Rough figures, taken from calculations and perturbed at random.

We consider Ga0.5625Al0.4375N/Ga0.3125Al0.6875N (substrate: GaN(0001)) (remark: this method failed a lab check: barrier for holes), for which the approximate HSE06 + SOC band offset VBM(Al0.4375Ga0.5625N) − VBM(Al0.6875Ga0.3125N) is about 0.18 eV.
Entry for a pair made of an Al-for-Ge substitution and a Ga-for-Ge substitution in tetragonal GeO2: approximate hybrid DFT (HSE06) E_b for (Al_Ge–Ga_Ge)⁻ from Al_Ge⁰ + Ga_Ge⁻ (> 0 is attractive) = about 0.3 eV.
For In0.1875Ga0.8125As0.1875Sb0.8125/Ga0.3125Al0.6875Sb (substrate: InAs(110)), approximate HSE06 + SOC gives the band offset CBM(Al0.6875Ga0.3125Sb) − CBM(In0.1875Ga0.8125As0.1875Sb0.8125) as about 0.83 eV.
For N on O's site next to Sn on Hf's site in monoclinic HfO2 (P21/c) (remark: some electrons of N_O–Sn_Hf(-3) may be the host's own), the transition level ε(-/3-) measured from the VBM at the approximate hybrid DFT (HSE06) level of theory is about 5.26 eV.
Modelling a pair made of a Si-for-As substitution and a Zn-for-Ga substitution in GaAs with approximate DFT (r2SCAN), one finds that the E_b for (Si_As–Zn_Ga)²⁻ from Si_As⁻ + Zn_Ga⁻ (> 0 is attractive) is -0.59 eV.
For reference, the approximate DFT (r2SCAN) energy at the top of the highest solute-atom jump for diffusion of the Ag_Ni-V_Ni complex in orthorhombic NiSi is about 1.7 eV.
